Values estimated by a neural network for materials that may not exist:

Formula & Space group & System & Method & Remark & Result \\
\hline
amorphous Hf40Sr31Zr29 oxide & - & - & ML-r2SCAN+rVV10 & a learned potential made the glass & mean coordination of the cations 6.34 \\
orthorhombic Ag1 P1 Se4 Zn1 & Pna2_1 & - & ML-DFT (r2SCAN) & - & electron polaron binding 18 meV \\
cubic B1 Hf7 La1 N7 & F-43m & - & ML-DFT (r2SCAN) & - & highest phonon frequency 649 cm-1 \\
Rb2(SH)(SeH) & Pm & - & ML-r2SCAN shifted to the HSE06 gap & - & birefringence at long wavelengths 0.034 \\
Ag2AlBSe4 & I-4 & - & ML-DFT (r2SCAN) & - & universal anisotropy index 0.65 \\
triclinic ordered TlBiSe1.5Te0.5 & P1 & - & ML-r2SCAN+rVV10 shifted to the HSE06 gap & - & onset of direct absorption at 1 per μm 1.05 eV \\
orthorhombic As1 Co1 V1 & Pnma & - & ML-DFT (r2SCAN) & - & lead of parallel spins over the best other order -103 meV per magnetic atom \\
tetragonal Bi1 Ga1 Pt14 & P4/mmm & - & ML-DFT (r2SCAN) & - & daylight through a 10 nm film 17.9 % \\
triclinic Al3 H16 I1 O4 Si16 & P-1 & - & ML-r2SCAN+rVV10 & - & distance to the next valence band 0.034 eV \\
trigonal Ag3 Mg4 Pd2 & P-3m1 & - & ML-DFT (r2SCAN) & - & permittivity at 633 nm (ε2) 2.2 \\
tetragonal Al1 Rh4 Y3 & I4/mmm & - & ML-DFT (r2SCAN) & - & cohesive energy with spin-orbit coupling 5.47 eV/atom \\
orthorhombic Ca1 Hf4 N6 & Cmcm & - & ML-r2SCAN shifted to the HSE06 gap & - & estimated onset above band gap 0.234 eV \\
triclinic Ca1 Ga1 Li1 Mg1 S4 & P-1 & - & ML-r2SCAN, of the electrons alone, at long wavelengths & - & birefringence 0.048 \\
orthorhombic Al3 C2 Ge5 & Ibam & - & ML-DFT (r2SCAN) & - & resistivity times mean free path along worst axis 122 ×10⁻¹⁶ Ω m² \\
tetragonal Al1 Ga4 Rh1 Y1 & P4/mmm & - & ML-DFT (r2SCAN) & - & lowest plasma frequency 4.26 eV \\
trigonal Cu8 Mn1 Sn3 Sr3 Zn6 & P-3m1 & - & ML-DFT (r2SCAN) & - & absorption of a small sphere in water (400 to 700 nm) 19.6 μm²/μm³ \\
tetragonal Pt1 Si1 Ta1 & I4mm & - & ML-DFT (r2SCAN) & - & daylight through a 10 nm film 21.4 % \\
MnAu4Zn & Cmmm & - & ML-DFT (r2SCAN) & - & resistivity times mean free path along best axis 10.9 ×10⁻¹⁶ Ω m² \\
tetragonal C1 La2 Mg1 Ru1 & P4/mmm & - & ML-DFT (r2SCAN) & - & resistivity times mean free path along worst axis 22.1 ×10⁻¹⁶ Ω m² \\
Al2V4Ga6Fe3O6 & P41 & - & ML-DFT (r2SCAN) & - & Young's modulus 191 GPa \\
tetragonal Cu1 O2 Pd9 & P4/mmm & - & ML-DFT (r2SCAN) & - & lowest plasma frequency 2.69 eV \\
trigonal Ni1 O12 Ra2 Te3 & P-3m1 & - & ML-r2SCAN+U shifted to the HSE06 gap & - & Abbe number 33.4 \\
Ta3Al & P4/mmm & - & ML-DFT (r2SCAN) & - & universal anisotropy index 0.62 \\
Ba3NbP4 & Pnma & - & ML-r2SCAN+rVV10 & - & resistivity times mean free path 129 ×10⁻¹⁶ Ω m² \\
Cu2PtRuO5 & Pm & - & ML-DFT (r2SCAN) & - & cohesive energy 4.56 eV/atom \\
tetragonal Ba1 Ca2 O1 Sb2 Sr1 & I4mm & temperature: 300 K & ML-r2SCAN+rVV10 & - & heat capacity weighted anharmonic linewidth percent of frequency 2.03 \\
orthorhombic Ga1 O4 Ru1 & Pnc2 & - & ML-r2SCAN shifted to the HSE06 gap & - & birefringence at 589 nm 0.83 \\
Ca2PtAu3Al4 & Cmce & - & ML-DFT (r2SCAN) & - & reflectance (633 nm) 71.2 % \\
orthorhombic Au5 Ba4 Bi5 Cs6 & Ibam & - & ML-r2SCAN shifted to the HSE06 gap+SOC & - & direct absorption at 589 nm 30.5 per μm \\
monoclinic Cr2 Fe3 Ni6 Ru2 V2 Zr2 & Cm & - & ML-DFT (r2SCAN) & - & mean interband ε2 from 800 to 2500 nm 52.8 \\
MoN (10-10) [P6_3mc]/AgInSe2 (101) [I-42d] & - & - & ML-r2SCAN+rVV10 & - & shortest distance across 2.23 Å \\
monoclinic O6 Sn1 Sr1 Ti2 & C2/m & - & ML-DFT (r2SCAN) & - & Debye temperature 407 K \\